Approximate values: calculated results with some random noise added.

Approximate DFT-HSE06 predicts the double acceptor level (-2/-1) below Ec for the O self-interstitial next to a Ge-on-Si substitution in quartz (SiO₂) (P3₂21, trigonal) to be about 2.99 eV.
The approximate r2SCAN (VASP, relaxed) functional places the electron barrier height shift for the Si₀.₅Ge₀.₅/amorphous Ti₀.₃₃(Si,Ge)0.67 interface (sample 4) with B in place of Si at site 1 of layer 5 (neighboring atoms: 1 Ge and 3 Si) at about 1.07 eV.
If approximate DFT-r2SCAN is used for a substitutional Fe impurity (Al or Ga site) at the Al₀.₂₅Ga₀.₇₅N/GaN(0001) interface (at a coverage of 2.85 × 10¹⁴ atoms cm⁻²), the resulting impurity segregation energy (interface minus bulk Al₀.₂₅Ga₀.₇₅N) is -0.03 eV.
The short answer is that the approximate r2SCAN+rVV10 with HSE06 band edges valence band offset (Mo₀.₅W₀.₅S₂ relative to WTeSe) for WTeSe on Mo0.5W0.5S2 (remark: this method failed a lab check: barrier for holes) is -0.89 eV.
Evaluating the lowest energy found at a separation of 4.21 Å relative to the nearest-neighbor pair (charge state -3) for a Mg-site vacancy next to a Na-on-Mg substitution in MgO (magnesium oxide) with approximate DFT-r2SCAN gives -0.20 eV.
Approximate r2SCAN with HSE06 band edges predicts the p-type Schottky barrier height for SiGe(001) contacted by TaNi₂ (remark: this method failed its lab check) to be 0.4 eV.
The approximate DFT-r2SCAN functional places the lowest energy found at a separation of 4.64 Å relative to the nearest-neighbor pair (charge state +4) for an O-site vacancy next to an O-site vacancy in c-In₂O₃ at about -0.4 eV.
For a Hf-on-Si substitution next to a C-on-N substitution in β-Si₃N₄, the acceptor level (-1/0) above Ev at the approximate DFT-HSE06 level of theory is 1.09 eV.
Our approximate r2SCAN with HSE06 band edges estimate of the p-type Schottky barrier height for Pb on BeTe(110) (remark: this method failed a lab check: a barrier's change between two contacts on one III–V crystal; this method failed a lab check: a barrier's change between two nitrides or other such compounds on Si or Ge) is about 1.42 eV.
With approximate DFT-r2SCAN, the energy to move the dopant from the silicon interior to the Si₀.₅Ge₀.₅ interior for the Si₀.₅Ge₀.₅/Si(110) heterojunction with Tl on an interfacial Ge or Si site (at a coverage of 1.19 × 10¹⁴ atoms cm⁻²) (remark: the alloy is an ordered stand-in) is about -0.2 eV.
The predicted n-type Schottky barrier height for CaAu5 on GaAs(001) (remark: this method failed its lab check), using approximate r2SCAN with HSE06 band edges, is about 0.62 eV.
Here the impurity segregation energy (interface minus bulk GaAs) for AlAs on (001) GaAs with O substitution for As at the interface (at a coverage of 1.56 × 10¹⁴ atoms cm⁻²) (remark: a nearly equal site gives another shift) is given by approximate DFT-r2SCAN as about -1.1 eV.
In approximate DFT-r2SCAN, the segregation energy from bulk Ge associated with In in place of Ge or Si at the interface of Ge on Si0.25Ge0.75(001) (0.79×10¹⁴ per cm²) (remark: the alloy is an ordered stand-in) is about 0.06 eV.
The approximate HSE06+SOC prediction for the segregation energy E_seg from the bulk of the P dopant occupying Si site 3 in plane 1 of an amorphous Co₀.₅₀Si₀.₅₀ contact to Si (4 Co and 2 Si nearest neighbors, sample 1) is about -1.06 eV.
With exchange and correlation described by approximate DFT-r2SCAN, the maximum E_saddle among steps that move the dopant for Nb migration by the vacancy mechanism in Ru (P63/mmc, hcp, on Ru's site, paired with a vacancy of Ru) is 0.63 eV.
Next is wide sample 4 of the Si/amorphous Ti₀.₅₀Si₀.₅₀ junction with Si replaced by As at site 8 of the film (coordination shell of 4 Ti and 5 Si), where approximate HSE06+SOC puts the electron barrier height shift at about 0.0 eV.
In approximate DFT-r2SCAN, the segregation energy from bulk Si associated with the H interstitial at the interface between Si₀.₅Ge₀.₅ and the Si(111) substrate (at a coverage of 1.95 × 10¹⁴ atoms cm⁻²) (remark: the alloy is an ordered stand-in) is about 0.02 eV.
